Machine-learning estimates, not calculations

| Compound | Space group | System | Method | Remark | Result |
|---|---|---|---|---|---|
| monoclinic hafnium oxide | - | complex of O-site I and O-site Si | estimated DFT-HSE06 | - | binding energy Eb for I_O (q = +1) + Si_O (q = -2) -> (I_O-Si_O) (q = -1) (positive = bound) 1.33 eV |
| 4H-SiC | P63mc | Ge on C's site next to O on C's site | surrogate DFT-HSE06 | - | binding energy Eb for Ge_C (q = 0) + O_C (q = 0) -> (Ge_C-O_C) (q = 0) (positive = bound) 0.92 eV |
| tetragonal zirconia | P42/nmc, no. 137 | Sb diffusing interstitially, +1 charge state | surrogate DFT-r2SCAN | - | migration barrier 1.27 eV |
| θ-alumina | C2/m, no. 12 | P diffusing interstitially, +1 charge state | ML-predicted DFT-r2SCAN | - | migration barrier 0.74 eV |
| wurtzite gallium nitride | - | complex of Ga-site C and Ga-site Y | ML-predicted DFT-HSE06 | shallow levels aren't counted | (0/+) level relative to the valence band maximum 3.04 eV |
| α-quartz SiO2 | P3221 | As on Si's site next to B on Si's site | ML-DFT-HSE06 | shallow levels aren't counted | (2−/0) level relative to the valence band maximum 5.4 eV |